{"formula": "(012) Ho3ZrTaW2O15 surface", "sg": "Fmmm", "case": "from the bulk band edges", "xc": "ML-r2SCAN", "remark": "4f levels left out", "ionization energy [eV]": 7.38}
{"formula": "(011) zinc chromate surface", "sg": "Cmcm", "case": "from the bulk band edges", "xc": "ML-r2SCAN", "ionization energy [eV]": 8.18}
{"formula": "(116) YMg3N3 surface", "sg": "I41/amd", "case": "from the bulk band edges", "xc": "ML-HSE06", "ionization energy [eV]": 3.89}
{"formula": "(001) potassium thioantimonate surface", "sg": "P-421c", "case": "from the bulk band edges", "xc": "ML-r2SCAN", "ionization energy [eV]": 4.90}
{"formula": "ScTaSi2CO10", "sg": "I-4m2", "case": "(001) surface, from the bulk band edges", "xc": "ML-r2SCAN", "ionization energy [eV]": 8.38}
{"formula": "(10-1) AuSnPSe3 surface", "sg": "P-1", "case": "from the bulk band edges", "xc": "ML-r2SCAN+rVV10", "ionization energy [eV]": 5.13}
{"formula": "(110) MgAlCrS4 surface", "sg": "Imma", "case": "from the bulk band edges", "xc": "ML-HSE06", "ionization energy [eV]": 6.69}
{"formula": "(10-2) Zn12ThSi5O24 surface", "sg": "P1", "case": "from the bulk band edges", "xc": "ML-r2SCAN", "ionization energy [eV]": 7.04}
{"formula": "(010) potassium diuranate surface", "sg": "P21/c", "case": "from the bulk band edges", "xc": "ML-HSE06", "ionization energy [eV]": 5.31}
{"formula": "(10-1) GeRu2O7 surface", "sg": "P21/c", "case": "from the bulk band edges", "xc": "ML-HSE06", "ionization energy [eV]": 7.97}
{"formula": "(10-1) C13H13BrN2O2 surface", "sg": "P21", "case": "from the bulk band edges", "xc": "ML-HSE06", "ionization energy [eV]": 6.07}
{"formula": "(013) lanthanum zirconate surface", "sg": "P21", "case": "from the bulk band edges", "xc": "ML-r2SCAN", "ionization energy [eV]": 5.97}
{"formula": "(301) C14H12O2Se surface", "sg": "C2/c", "case": "from the bulk band edges", "xc": "ML-HSE06", "ionization energy [eV]": 5.76}
{"formula": "(011) FeSe6I2 surface", "sg": "P-1", "case": "from the bulk band edges", "xc": "ML-HSE06", "ionization energy [eV]": 5.76}
{"formula": "BaSeO4", "sg": "Pnma", "case": "(101) surface, from the bulk band edges", "xc": "ML-HSE06", "ionization energy [eV]": 7.26}
{"formula": "(110) Cs3BiSe3 surface", "sg": "P213", "case": "from the bulk band edges", "xc": "ML-HSE06", "ionization energy [eV]": 4.63}